Machine-learning estimates, not calculations

Crystal & Theory & Remark & Work of separation W_sep [J m-2] \\
\hline
hexagonal Nb4AlC3(0001) on top of β-Ta2N(0001) & ML-estimated r2SCAN+rVV10 & - & 5.86 \\
antiperovskite Ti3AlC(100) on top of C49 ZrSi2(001) & ML-estimated r2SCAN+rVV10 & - & 3.02 \\
tetragonal Fe2B(001) on top of rhombohedral BaSnF6(10-10) & ML-estimated r2SCAN+rVV10 & this method failed a lab check: work of separation & 0.85 \\
D03 LaMg3(111) on top of γ-AgI(110) & ML-estimated r2SCAN+rVV10 & this method failed a lab check: work of separation & 1.65 \\
C40 NbGe2(10-10) on top of cubic LaSb(100) & ML-estimated r2SCAN+rVV10 & - & 1.49 \\
cubic PbTiO3(100) on top of hexagonal Nd2O3(0001) & ML-estimated r2SCAN+rVV10 & - & 1.58 \\
orthorhombic Ru2Si(001) on top of marcasite-type NiSb2(010) & ML-estimated r2SCAN+rVV10 & - & 2.89 \\
cubic Sc3InN(110) on top of tetragonal Sr4As2O(001) & ML-estimated r2SCAN+rVV10 & this method failed a lab check: work of separation & 1.34 \\
ZrSi2-type HfGe2(001) on top of cubic ScSe(100) & ML-estimated r2SCAN+rVV10 & - & 1.76 \\
P21/m TaSe3(001) on Fd-3m Ti2C(110) & ML-estimated r2SCAN+rVV10 & - & 3.51 \\
cubic YZn(100) on top of hexagonal MoC(11-20) & ML-estimated r2SCAN+rVV10 & - & 3.41 \\
Pm-3m ScPd3(111) on Im-3m Li(111) & ML-estimated r2SCAN+rVV10 & - & 2.21 \\
perovskite CaSnO3(001) on top of cubic ErNiSb(110) & ML-estimated r2SCAN+rVV10 & - & 1.97 \\
monoclinic AlNbO4(001) on top of orthorhombic AgCu2PS4(010) & ML-estimated r2SCAN+rVV10 & - & 0.33 \\
rutile IrO2(100) on top of cubic NiAl(110) & ML-estimated r2SCAN+rVV10 & - & 3.41 \\
rhombohedral Pt3Te4(0001) on top of monoclinic Te2O5(100) & ML-estimated r2SCAN+rVV10 & this method failed a lab check: work of separation & 0.68 \\